TaPd$_2$/c-BN(110) contact by ML-r²SCAN with HSE06 band edges (remark: this method failed a lab check) => electron Schottky barrier 3.00 eV
Er5Ga3 on 6H-SiC(000-1) by ML-r²SCAN with HSE06 band edges (remark: this method failed a lab check; 4f levels left out) => electron Schottky barrier 1.56 eV
HfSn/GaSb(110) contact by ML-r²SCAN with HSE06 band edges (remark: this method failed a lab check) => electron Schottky barrier 0.27 eV
HfNi2Si2 on H-terminated diamond(111) by ML-r²SCAN with HSE06 band edges (remark: this method failed a lab check) => electron Schottky barrier 4.81 eV
ZrOs$_2$/O-terminated diamond(100) contact by ML-r²SCAN with HSE06 band edges (remark: this method failed a lab check) => electron Schottky barrier 3.44 eV
MoNi$_4$/Ge(100) contact by ML-r²SCAN with HSE06 band edges (remark: this method failed a lab check) => electron Schottky barrier 0.59 eV
VCoSi/N-terminated diamond(100) contact by ML-r²SCAN with HSE06 band edges (remark: this method failed a lab check) => electron Schottky barrier 3.33 eV
ScPt/c-BN(110) contact by ML-r²SCAN with HSE06 band edges (remark: this method failed a lab check) => electron Schottky barrier 2.93 eV
YRh on AlGaAs2(110) by ML-r²SCAN with HSE06 band edges (remark: this method failed a lab check) => electron Schottky barrier 0.73 eV
TiAl/diamond(111) contact by ML-r²SCAN with HSE06 band edges (remark: this method failed a lab check) => electron Schottky barrier 4.11 eV
Er5Ga3 on Ga2AsP(001) by ML-r²SCAN with HSE06 band edges (remark: this method failed a lab check; 4f levels left out) => electron Schottky barrier 0.67 eV
MgLa on GaP(001) by ML-r²SCAN with HSE06 band edges (remark: this method failed a lab check) => electron Schottky barrier 0.87 eV
Ni3Sb on β-Ga2O3(100) by ML-r²SCAN with HSE06 band edges (remark: this method failed a lab check) => electron Schottky barrier 0.55 eV
IrSn/ZnO(0001) contact by ML-r²SCAN with HSE06 band edges (remark: this method failed a lab check) => electron Schottky barrier -0.11 eV
IrSi/BAs(001) contact by ML-r²SCAN with HSE06 band edges (remark: this method failed a lab check) => electron Schottky barrier 1.43 eV
RhTe/ZnO(000$\bar{1}$) contact by ML-r²SCAN with HSE06 band edges (remark: this method failed a lab check) => electron Schottky barrier 1.40 eV
PtCoO$_2$/4H-SiC(000$\bar{1}$) contact by ML-r²SCAN with HSE06 band edges (remark: this method failed a lab check) => electron Schottky barrier 1.78 eV
V4As3 on AlGaN2(000-1) by ML-r²SCAN with HSE06 band edges (remark: this method failed a lab check) => electron Schottky barrier 1.95 eV
Sc$_3$CoC$_4$/SiGe(100) contact by ML-r²SCAN with HSE06 band edges (remark: this method failed a lab check) => electron Schottky barrier 0.42 eV
Ti$_3$Pt$_5$/Si(100) contact, with P segregation by ML-r²SCAN with HSE06 band edges (remark: this method failed a lab check) => electron Schottky barrier 0.49 eV
YNi$_3$/β-Ga$_2$O$_3$(010) contact by ML-r²SCAN with HSE06 band edges (remark: this method failed a lab check) => electron Schottky barrier 0.20 eV
MoRh$_3$/GaN(10$\bar{1}$0) contact by ML-r²SCAN with HSE06 band edges (remark: this method failed a lab check) => electron Schottky barrier 1.28 eV
TiRh3 on Si(111), with segregated Ga by ML-r²SCAN with HSE06 band edges (remark: this method failed a lab check) => electron Schottky barrier 0.69 eV
LaPt$_5$/β-Ga$_2$O$_3$(001) contact by ML-r²SCAN with HSE06 band edges (remark: this method failed a lab check) => electron Schottky barrier 0.62 eV
Mo3Ga on AlGaN2(0001) by ML-r²SCAN with HSE06 band edges (remark: this method failed a lab check) => electron Schottky barrier 1.54 eV
YRh$_5$/GaN(000$\bar{1}$) contact by ML-r²SCAN with HSE06 band edges (remark: this method failed a lab check) => electron Schottky barrier 0.67 eV
TaNi$_2$/Si(110) contact, with Zr segregation by ML-r²SCAN with HSE06 band edges (remark: this method failed a lab check) => electron Schottky barrier 0.45 eV
Tm/SiGe(110) contact by ML-r²SCAN with HSE06 band edges (remark: this method failed a lab check; 4f levels left out) => electron Schottky barrier 0.56 eV
CaAl2 on Ga2AsSb(110) by ML-r²SCAN with HSE06 band edges (remark: this method failed a lab check) => electron Schottky barrier 0.03 eV
CuTe on Si(001), with segregated Pd by ML-r²SCAN with HSE06 band edges (remark: this method failed a lab check) => electron Schottky barrier 0.46 eV
Mo$_5$Si$_3$/GaAs(100) contact by ML-r²SCAN with HSE06 band edges (remark: this method failed a lab check) => electron Schottky barrier 0.67 eV
Pd$_2$As/GaAs(100) contact by ML-r²SCAN with HSE06 band edges (remark: this method failed a lab check) => electron Schottky barrier 0.80 eV